crystal & space group & functional & estimated band gap [eV] \\
\hline
cubic Na$_{8}$SnSb$_{4}$ & Fd$\bar{3}$m, No. 227 & ML-hybrid DFT (HSE06) & 0.7 \\
rhombohedral Rb$_{3}$La$_{3}$NpSe$_{8}$ & R$\bar{3}$m, No. 166 & ML-hybrid DFT (HSE06) & 2.5 \\
RaPtTeO6 & P1 & ML-hybrid DFT (HSE06) & 3.6 \\
monoclinic TaAl$_{3}$HgOF$_{16}$ & P2$_{1}$/m, No. 11 & ML-DD-RSH-CAM with spin-orbit coupling & 7.3 \\